Estimated by a model fitted to DFT

Os (0001)/Sn-ended SrSnO3 (010) (orthorhombic perovskite type) interface; ML-r²SCAN+rVV10 (remark: this method failed a lab check: a work of adhesion's change between two substrates); work of interfacial separation per unit area: 2.35 J m⁻²
P-31c Ti3O (0001)/P-6m2 MoP (10-11) interface; ML-r²SCAN+rVV10; interface separation energy: 4.8 J m⁻²
Fm-3m Cu (111)/Pm-3m Sc3InN (110) interface; ML-r²SCAN+rVV10; interface separation energy: 2.27 J m⁻²
P-3m1 SiTe2 (0001)/P63mc GaN (10-10) interface; ML-r²SCAN+rVV10 (remark: this method failed a lab check: work of separation); interface separation energy: 0.51 J m⁻²
I4/mmm ZrH2 (101)/Fm-3m Fe3Si (100) interface; ML-r²SCAN+rVV10; interface separation energy: 3.1 J m⁻²
Cmce CoGe2 (111)/I4/mcm Mo2B (001) interface; ML-r²SCAN+rVV10; interface separation energy: 4.01 J m⁻²
P63/mmc CrSb (0001)/P4/mmm TiAl (101) interface; ML-r²SCAN+rVV10; interface separation energy: 2.31 J m⁻²
P-31m CaSb2O6 (10-12)/Pmc21 AlGaN2 (100) [wurtzite (11-20)] interface; ML-r²SCAN+rVV10; interface separation energy: 2.31 J m⁻²